Neural-network predictions (not calculations)

| crystal | symmetry | system | method | remark | ionization energy [eV] |
|---|---|---|---|---|---|
| (100)-oriented cubic Ra2MgWO6 surface | Fm-3m | - | ML-r2SCAN+rVV10 | - | 4.0 |
| HgSe2S4 | C2 | (110) surface | ML-r2SCAN+rVV10 | - | 5.7 |
| In2WO5(O2) | P21/c | (010) surface | ML-r2SCAN meta-GGA | - | 7.1 |
| (01-1)-oriented triclinic Rb2Te2O3(O2)4·3H2O surface | P-1 | - | ML-r2SCAN meta-GGA | - | 6.9 |
| (010)-oriented orthorhombic Sm2GeB2O8 surface | Pbcn | - | ML-r2SCAN meta-GGA | 4f levels left out | 6.6 |
| (010)-oriented orthorhombic ZnO surface | P2_12_12_1 | - | ML-r2SCAN meta-GGA | - | 6.0 |
| (011)-oriented orthorhombic BaPdHfSe3 surface | Cmcm | - | ML-r2SCAN+rVV10 | - | 4.6 |
| (110)-oriented monoclinic Sc2InN3 surface | C2/m | - | ML-r2SCAN meta-GGA | - | 4.4 |